orthorhombic Bi2 Ga3 O14 Sc3 (#58) / ML-HSE06 with spin-orbit coupling where it matters, over all directions / electron effective mass m*: 0.45 m0
rhombohedral Bi2 Sr3 (#167) / ML-r2SCAN+rVV10 / predicted Eg: 0.63 eV